Calculated results with some random noise added

monoclinic HfO2 in P21/c, Sc on Hf's site next to interstitial Li by approximate hybrid DFT (HSE06) (remark: the host may rearrange around Sc_Hf(+1)) -> binding energy (positive if they attract) (Fermi level at the host's own trapped hole's level) 0.28 eV